crystal  symmetry  case  theory  result
La4Y3Mg24Sn  R3m, no. 160  -  ML-r²SCAN  shear elastic modulus 24.7 GPa
La2HfPbO7  P3_1, no. 144  -  ML-HSE06  ion-clamped dielectric constant 4.43
Ti3NbCu3S12  P-3m1  (01-12) surface  ML-RPBE  DFT-RPBE adsorption energy E_ads of O 1.12 eV
RuV(SiO3)2(10-14) surface  R-3, no. 148  -  an ML model of the study of adsorption in HSE06 (starting from r2SCAN's structures)  E_ads of CO (HSE06) -2.26 eV
Al4Si3  Pmma  -  ML-r²SCAN  shear elastic modulus 45.7 GPa
Na3Y(PO4)2  R-3  -  ML-HSE06 with spin-orbit coupling where it matters, over all directions  electron band mass 0.52 m_0
Cs3SnGe2Cl9  I4/mmm  -  ML-r2SCAN+rVV10  electron band mass 0.29 m_0
SrNi4B(010) surface  Imma, no. 74  -  ML-r²SCAN  E_surf 1.54 J/m²